Machine-learning estimates, not calculations

| crystal | symmetry | system | method | remark | result |
|---|---|---|---|---|---|
| α-quartz SiO2 | P3_221 | interstitial Cr adjacent to interstitial H | surrogate HSE06 | shallow levels aren't counted | transition level below conduction band (+2/+1) 5.65 eV |
| AlAs | - | interstitial Fe adjacent to interstitial N | ML-predicted HSE06 | - | binding energy (positive if they attract) (Fe_i(0) + N_i(-1) → Fe_i–N_i(-1)) 0.58 eV |
| theta-Al2O3 | - | C on the Al site adjacent to Si on the Al site | ML-estimated HSE06 | - | binding energy (positive if they attract) (C_Al(-1) + Si_Al(-1) → C_Al–Si_Al(-2)) 1.79 eV |
| wurtzite AlN | P63mc | Ag on Al's site next to Mo on Al's site | estimated HSE06 | - | binding energy (positive if they attract) (Fermi level at mid-gap) 1.27 eV |
| bixbyite In2O3 | - | Br on the O site adjacent to a missing In atom | estimated HSE06 | shallow levels aren't counted | transition level above valence band (+3/+2) 0.45 eV |
| 4H-SiC | - | N on the Si site adjacent to Na on the C site | ML-predicted HSE06 | - | binding energy (positive if they attract) (between neutral defects) 3.91 eV |
| ZrO2 | P4_2/nmc | W_i diffusion, tetragonal, +6 charge state | ML-r2SCAN | - | migration barrier 3.07 eV |
| beta-Ga2O3 | C2/m | Sn on the Ga site adjacent to a Ga interstitial | estimated HSE06 | - | binding energy (positive if they attract) (between neutral defects) -0.23 eV |